{"formula": "Ag2HgGeTe4", "sg": "P-1", "case": "temperature: 300 K", "xc": "ML-r2SCAN meta-GGA", "lattice thermal conductivity without isotope scattering [W/(m K)]": 0.4}
{"formula": "tetragonal WO3(001)/rhombohedral Al2O3(0001)", "xc": "ML-r²SCAN+rVV10 with HSE06 band edges", "valence band step from the substrate to the film [eV]": -1.1}
{"formula": "Ag2NaScCl6", "sg": "I4/m", "xc": "ML-r²SCAN+rVV10", "CBM effective mass [m_e]": 3}
{"formula": "Ge(TeO4)2", "sg": "C2/c", "xc": "ML-r²SCAN and r²SCAN+rVV10", "total (electronic + ionic) dielectric constant": 9}
{"formula": "a-Si0.41Al0.3Na0.15B0.14O1.555", "xc": "ML-r2SCAN meta-GGA", "remark": "a learned potential made the glass", "low-frequency dielectric constant": 5.3}
{"formula": "NaTi3N4", "sg": "Cmmm", "xc": "ML-r²SCAN, quasi-harmonic to first order", "r²SCAN orientation-averaged coefficient of linear thermal expansion at 300 K [ppm/K]": 11}
{"formula": "Os(0001) bonded to TiO2(101) (rutile structure)", "xc": "ML-r²SCAN+rVV10 with HSE06 band edges", "φ_Bn [eV]": 0.8}
{"formula": "rhombohedral SrZrN2(10-14)/cubic InAs(110) junction", "xc": "ML-r²SCAN+rVV10", "remark": "this method failed a lab check", "separation work [J/m^2]": 0.7}
{"formula": "Hg2Pr2Sn2O9", "sg": "Pbcn", "xc": "ML-r2SCAN meta-GGA", "total (electronic + ionic) dielectric constant": 17}
{"formula": "tetragonal TaRu(101)/monoclinic NdNbO4(110) junction", "xc": "ML-r²SCAN+rVV10", "remark": "this method failed a lab check", "separation work [J/m^2]": 1.7}
{"formula": "Rb2SiF6", "sg": "Cc", "xc": "ML-DD-RSH-CAM with spin-orbit coupling", "estimated energy band gap [eV]": 11.3}
{"formula": "a-Ti0.52Ge0.48O2", "xc": "ML-r²SCAN with HSE06's shift", "remark": "a learned potential made the glass; this method failed a lab check", "estimated Tauc-plot optical bandgap [eV]": 4.4}
{"formula": "RhSn on BP(110)", "xc": "ML-r2SCAN meta-GGA", "energy per unit interface area [J/m^2]": 1.6}
{"formula": "K3Ge(OH)S3·H2O", "sg": "P-1", "case": "gallium at the germanium position", "xc": "ML-r²SCAN with HSE06 band edges", "remark": "further charges may be stable", "donor level (+1/0) above E_v [eV]": 1.0}
{"formula": "Nb(110) bonded to Ta2Si(101) (CuAl2 structure)", "xc": "ML-r²SCAN+rVV10", "remark": "this method failed a lab check", "ideal work of separation (W_sep) [J/m^2]": 4.5}
{"formula": "Bi2MgVO6", "sg": "P2_1/c", "xc": "ML-r²SCAN+U", "remark": "without LO-TO splitting", "highest optical phonon frequency at Γ [cm-1]": 672}